# Learned estimates of DFT results for known or invented materials (not calculations)

monoclinic Cs$_3$CuO$_3$ [P2$_1$/c]; ML-r2SCAN+U; shear modulus: 10.5 GPa
crystalline Ba$_3$V/amorphous SiO$_2$ interface; ML-DFT (r2SCAN) (remark: a learned potential made the glass; this method failed a lab check); Φ$_m$,eff: 2.79 eV
orthorhombic InAl$_4$Sb$_5$ [Imm2], Sn at the In position; ML-hybrid DFT (HSE06) (remark: further charges may be stable); (0/-) thermodynamic transition level above the valence band edge: 1.43 eV
K10Cu2Ag3Se10 [P-421m], (102) surface; ML-DFT (r2SCAN); workfunction: 3.83 eV